{"compound": "ML GaS/Ag (100) interface", "method": "ML-r2SCAN+rVV10", "energy per unit area to separate the interface into unrelaxed slabs [J m-2]": 0.47}
{"compound": "ML MoTe2/Pb (111) interface", "method": "ML-r2SCAN+rVV10", "energy per unit area to separate the interface into unrelaxed slabs [J m-2]": 0.43}
{"compound": "ML MoSe2/Pt (100) interface", "method": "ML-r2SCAN+rVV10", "energy per unit area to separate the interface into unrelaxed slabs [J m-2]": 1.43}
{"compound": "ML WS2/Cd (10-10) interface", "method": "ML-r2SCAN+rVV10", "energy per unit area to separate the interface into unrelaxed slabs [J m-2]": 0.40}
{"compound": "ML BiOCl/Pt (111) interface", "method": "ML-r2SCAN+rVV10", "energy per unit area to separate the interface into unrelaxed slabs [J m-2]": 0.46}
{"compound": "ML PdSe2/PtTe2 interface", "method": "ML-r2SCAN+rVV10", "energy per unit area to separate the interface into unrelaxed slabs [J m-2]": 0.31}
{"compound": "ML BiOCl/VN (100) interface", "method": "ML-r2SCAN+rVV10", "energy per unit area to separate the interface into unrelaxed slabs [J m-2]": 0.42}
{"compound": "monolayer PtSe2 on CoSi2(111)", "method": "ML-r2SCAN+rVV10", "energy per unit area to separate the interface into unrelaxed slabs [J m-2]": 0.71}
{"compound": "ML Bi2Se3/Pb (110) interface", "method": "ML-r2SCAN+rVV10", "energy per unit area to separate the interface into unrelaxed slabs [J m-2]": 0.47}
{"compound": "monolayer HfSe2 on Mo(110)", "method": "ML-r2SCAN+rVV10", "energy per unit area to separate the interface into unrelaxed slabs [J m-2]": 1.57}
{"compound": "ML PtTe2/HfN (100) interface", "method": "ML-r2SCAN+rVV10", "energy per unit area to separate the interface into unrelaxed slabs [J m-2]": 1.59}
{"compound": "monolayer α-In2Se3 (octahedral In down) on Mg(0001)", "method": "ML-r2SCAN+rVV10", "energy per unit area to separate the interface into unrelaxed slabs [J m-2]": 3.43}